Machine-learning estimates, not calculations

hexagonal La(0001) grown on trigonal La2O2S(01-11) / estimated r2SCAN+rVV10 (remark: this method failed a lab check: work of separation) / separation work: 1.14 J m-2
B2 PrMg(110) grown on monoclinic LaTaO4(100) / estimated r2SCAN+rVV10 (remark: this method failed a lab check: work of separation) / separation work: 1.29 J m-2